Surrogate-model predictions.

According to ML-r2SCAN, amorphous 52Al2O3·48Ta2O5 (remark: a learned potential made the glass) has a DC dielectric constant of 12.3. According to ML-r2SCAN, amorphous Ge30Se36S34 (remark: a learned potential made the glass) has a DC dielectric constant of 6.66. According to ML-r2SCAN, amorphous Hf75Al14Ni11 oxide (remark: a learned potential made the glass) has a DC dielectric constant of 17.7. At the ML-r2SCAN level, amorphous 80.7SiO2·6.6B2O3·8.8ZrO2·3.9Y2O3 (remark: a learned potential made the glass) shows a DC dielectric constant of 5.13. At the ML-r2SCAN level, Si₃₅.₁B₃.₅O₃₃.₈N₂₇.₇ glass (remark: a learned potential made the glass) shows a DC dielectric constant of 5.63. According to ML-r2SCAN, amorphous Ge19Se60S21 (remark: a learned potential made the glass) has a DC dielectric constant of 6.89. According to ML-r2SCAN, amorphous Al55Sr27Ge18 oxynitride with 22% N (remark: a learned potential made the glass) has a DC dielectric constant of 10.3. According to ML-r2SCAN, amorphous 56.8HfO2·33.9ZrO2·9.3Y2O3 (remark: a learned potential made the glass) has a DC dielectric constant of 20.8. According to ML-r2SCAN, amorphous 50.8HfO2·33.9ZrO2·5.8Lu2O3·9.5TiO2 (remark: a learned potential made the glass) has a DC dielectric constant of 20.7. At the ML-r2SCAN level, amorphous 86.4TiO2·13.6Nb2O5 (remark: a learned potential made the glass) shows a DC dielectric constant of 30.7. At the ML-r2SCAN level, amorphous 77.3SiO2·17.2B2O3·5.5P2O5 (remark: a learned potential made the glass) shows a DC dielectric constant of 3.75. At the ML-r2SCAN level, amorphous Ti79Mg21 oxide (remark: a learned potential made the glass) shows a DC dielectric constant of 26.7.